Neither calculated nor measured, every value below is a machine-learned model's estimate of what the named method would find. Some random noise has been added.

If you need the work of adhesion (energy per area to part the interface into relaxed surfaces, leaving the impurity where the energy is lower) for the Au(111)/O-terminated delafossite-type PtCoO₂(0001) interface after the addition of 2.1e14 N atoms per square centimetre (remark: not checked against measurements), ML-estimated r2SCAN gives 0.5 J/m².
In this work, the relaxed interfacial work of separation for the Re(0001)/TiO₂(101) (rutile type) boundary decorated with 13.0 H atoms per square nanometre (remark: not checked against measurements) at the ML-estimated r2SCAN level is 0.2 J/m².
The short answer is that the ML-estimated r²SCAN+rVV10 impurity-modified work of separation for the Al(111)/Nb-terminated aluminium diboride-type NbB₂(0001) boundary decorated with 0.89 ML of Cr (remark: this method has passed no lab check, and failed one on pairs that react) is 4.6 J/m².
With exchange and correlation described by ML-estimated r2SCAN, the relaxed work of adhesion for Sn(100) on scheelite-type HfGeO₄(001) with N at 0.50 monolayer coverage trapped beneath the film (remark: not checked against measurements) is 0.2 J/m².
ML-estimated r²SCAN+rVV10 | the Nb(110)/FeB-type HfSi(210) interface after the addition of F at 11.3 atoms per nm² (remark: this method has passed no lab check, and failed one on pairs that react) | film-substrate work of separation (including relaxation, with the impurity remaining on the surface where it is more stable) | about 1.1 J/m²
Checked the ML-estimated r2SCAN work of adhesion (energy per area to part the interface into relaxed surfaces, leaving the impurity where the energy is lower) for Pd(001)/rutile-type RuO₂(110) with B at 7.1 atoms per nm² between film and substrate (remark: not checked against measurements) and got 1.94 J/m².
Density functional theory with ML-estimated r²SCAN+rVV10 puts the relaxed interfacial work of separation for the Pd(111)/Zr-terminated aluminium diboride-type ZrB₂(0001) stack with an amount of Mg equivalent to 3/4 ML between the layers (remark: this method has passed no lab check, and failed one on pairs that react) at 3.30 J/m².
For the separation energy per unit area (after relaxation, impurity kept on the side that minimizes the energy) for the Mo(110)/rock salt-type KCl(001) interface with B at a dose of 1.1e15 cm^-2 (remark: not checked against measurements), the ML-estimated r2SCAN value is about 0.1 J/m².
The ML-estimated r²SCAN+rVV10 value of the work of separation for the Ti(0001)/rock salt-type HfC(001) boundary decorated with Mn at an areal density of 8.4 nm^-2 (remark: this method has passed no lab check, and failed one on pairs that react) is 4.2 J/m².
In this work, the impurity-modified work of separation for a layer of Nb(110) on a substrate of ζ-Fe2N-type Mo₂C(111) with 11.2 atoms of C per square nanometre sandwiched between them (remark: not checked against measurements) at the ML-estimated r2SCAN level is 2.9 J/m².
The table lists the ML-estimated r²SCAN+rVV10 film-substrate work of separation (including relaxation, with the impurity remaining on the surface where it is more stable) for the Au(111)/C40-type TaSi₂(112̄1) interface after the addition of B impurities at 3.5e14 cm⁻² (remark: this method has passed no lab check, and failed one on pairs that react) as 2.51 J/m².
For the relaxed separation work (lower of the values for leaving the impurity on the film or on the substrate) of the Al(001)/rock salt-type VN(001) interface after the addition of an amount of F equivalent to 0.40 ML (remark: this method has passed no lab check, and failed one on pairs that react), ML-estimated r²SCAN+rVV10 yields 0.94 J/m².
In the case of an overlayer of In(101) on La-terminated X1 oxyorthosilicate-type La₂SiO₅(010) with a sheet density of 8.9e14 Mg atoms per cm² at the buried interface (remark: this method failed a lab check: a work of adhesion's change between two substrates), the relaxed separation work (lower of the values for leaving the impurity on the film or on the substrate) from ML-estimated r²SCAN+rVV10 is 1.21 J/m².
